ML estimates for real and hypothetical materials (not calculations)

With ML-r2SCAN+U+rVV10, we obtain for the Fe9 O10 (1-10) surface (P-1) an E_vac − E_VBM of 4.4 eV.
Calculations on the Mn5 S1 Te4 (11-20) surface (P3m1) with ML-r2SCAN+rVV10 yield an E_vac − E_VBM of 5.4 eV.
With ML-r2SCAN+rVV10, we obtain for the (110) surface of KTlGe2Te4 (P21/c) an E_vac − E_VBM of 4.4 eV.
With ML-r2SCAN+U+rVV10, we obtain for a (1-12) slab of ferric niobate (FeNbO4) (P-1) an E_vac − E_VBM of 7.1 eV.
Calculations on the (40-3) surface of DyLi3Se3 (C2/m) with ML-r2SCAN (remark: 4f levels left out) yield an E_vac − E_VBM of 5.3 eV.
Calculations on the Li1 O6 Ra1 W1 Y1 (100) surface (F-43m) with ML-r2SCAN yield an E_vac − E_VBM of 4.6 eV.
With ML-r2SCAN+rVV10, we obtain for the Cu1 Sb1 Se1 Te1 (111) surface (Amm2) an E_vac − E_VBM of 4.7 eV.
Calculations on the In4 Mg1 Te7 (110) surface (C2) with ML-r2SCAN yield an E_vac − E_VBM of 5.6 eV.
With ML-r2SCAN+rVV10, we obtain for the (001) surface of K2BaThS4 (P2/m) an E_vac − E_VBM of 2.9 eV.
Calculations on the (211) surface of RbMgBr3 (Pm-3m) with ML-r2SCAN yield an E_vac − E_VBM of 7.1 eV.
Calculations on the minrecordite CaZn(CO3)2 (10-14) surface with ML-r2SCAN yield an E_vac − E_VBM of 6.5 eV.
Calculations on the (112) surface of Hf2(BO4)(VO4) (I-4m2) with ML-r2SCAN yield an E_vac − E_VBM of 7.6 eV.
With ML-r2SCAN+rVV10, we obtain for the At1 Gd1 Se1 (010) surface (Pmmn) an E_vac − E_VBM of 6.3 eV.
Calculations on the H6 K2 La1 Na1 (111) surface (Fm-3m) with ML-r2SCAN yield an E_vac − E_VBM of 4.2 eV.
With ML-r2SCAN+D4, we obtain for the As1 Rh1 Se1 (100) surface (P213) an E_vac − E_VBM of 5.1 eV.
Calculations on a (111) slab of dipraseodymium trioxide (Pr2O3) (Ia-3) with ML-PBEsol (remark: 4f levels left out) yield an E_vac − E_VBM of 5.0 eV.